Output of a DFT surrogate for materials that may not exist (not simulated directly):

Calculations on Sc5MgMn4 (space group P4/mmm) with ML-r²SCAN yield an absorptive part of the interband relative permittivity at 1.5 eV of 14.9.
Calculations on tetragonal Al4Sc5Zn (space group P4/mmm) with ML-r²SCAN yield a plasmonic quality factor −ε_1/ε_2 at 633 nm of 0.04.